Estimated by a model fitted to DFT

ML-r2SCAN+rVV10 predicts that ThGe(100) covered by PtGe(001) has a work of separation of 1.98 J/m².
ML-r2SCAN+rVV10 predicts that I4/mmm Ba2ZnN2(001) on R-3m Cs2O(10-14) has a work of separation of 0.82 J/m².